Approximate values: calculated results with some random noise added.

The table lists the approximate r2SCAN+rVV10 ideal work of separation (W_sep) for Fd-3m lanthanum hafnate (110) deposited on F-43m gallium nitride (110) as 1.45 J/m^2.
In the approximate r2SCAN+rVV10 with HSE06 band edges description of P3121 BaZnO2(10-10) on Pbam Ca2SnO4(010), the valence band step from Ca₂SnO₄ to BaZnO₂ is 0.9 eV.
The (+/0) charge transition level above the VBM that approximate r2SCAN meta-GGA assigns to a complex of carbon substituting for nitrogen and carbon substituting for nitrogen in BN (boron nitride) (F-43m) is 0.25 eV.
System: O-doped Mo at 900 K; functional: approximate r2SCAN meta-GGA; ΔG_seg (bulk → GB): -2.53 eV.
Density functional theory with approximate HSE06+SOC puts the valence band step from In₀.₈₇₅Al₀.₁₂₅As₀.₅P₀.₅ to InP for the indium phosphide–In₀.₈₇₅Al₀.₁₂₅As₀.₅P₀.₅ heterointerface, (001) orientation, at the in-plane lattice constant of InP at -0.34 eV.
The approximate HSE06 hybrid DFT result for the [1 0 0] migration barrier of vacancy-assisted diffusion of substitutional tungsten on titanium sites in anatase titanium(IV) oxide (2- charge state) is about 3.36 eV.
The (2-/3-) charge transition level above the VBM that approximate HSE06 hybrid DFT assigns to a complex of beryllium substituting for gallium and a vacant indium site in CuAu-I ordered InGaAs₂ (ordered alloy structure) (remark: Be_Ga–v_In(-3) can rearrange into a lower defect; Be_Ga–v_In can rearrange into a lower defect; at or just beyond a band edge in HSE06) is about 0.51 eV.
System: Im-3m niobium(100) deposited on R-3 calcium hexafluoroplatinate (11-20) (remark: this method failed a lab check: work of separation); functional: approximate r2SCAN+rVV10; ideal work of separation (W_sep): 5.12 J/m^2.
Applied to the monolayer zirconium diselenide/ruthenium(10-11) interface, approximate r2SCAN+rVV10 gives the work of separation without relaxation as about 1.8 J/m^2.
For the φBp of titanium hydride deposited on 3C-SiC(100) (remark: this method failed its lab check), approximate r2SCAN with HSE06 band edges yields about 1.6 eV.
